These calculated values have been blurred a little, so none is exact

approximate HSE predicts that Ca on Ga's site next to Mn on Ga's site in wurtzite GaN (P63mc) has a (-/0) defect level below the bottom of the conduction band of 1.85 eV. approximate HSE gives the F-vacancy pair (F_O–V_Si) in Si2N2O (Cmc21) (remark: the host may rearrange around F_O–v_Si(0)) a (-/0) defect level below the bottom of the conduction band of 4.66 eV. approximate HSE predicts that the C-Fe pair (C_O–Fe_Ga) in β-Ga2O3 has a (2-/-) defect level below the bottom of the conduction band of 0.4 eV. approximate HSE gives the Re-Se pair (Re_Mo–Se_S) in molybdenite (MoS2) (P63/mmc) a (-/0) defect level below the bottom of the conduction band of -0.43 eV. approximate HSE gives the F-vacancy pair (F_O–V_O) in monoclinic ZrO2 (P21/c) a (+/2+) defect level below the bottom of the conduction band of 1.06 eV. approximate HSE gives the F-H pair (F_O–H_i) in MgO a (0/2+) defect level below the bottom of the conduction band of 2.55 eV. approximate HSE predicts that the Mg-Mg pair (Mg_Al–Mg_Al) in α-Al2O3 has a (2-/-) defect level below the bottom of the conduction band of 6.59 eV. approximate HSE predicts that Al on Si's site next to P on Si's site in HfSiO4 (I41/amd) (remark: Al_Si–P_Si(-2) has rearranged away from the named sites; Al_Si–P_Si(-4) has rearranged away from the named sites; some electrons of Al_Si–P_Si(-4) may be the host's own) has a (4-/2-) defect level below the bottom of the conduction band of 0.25 eV.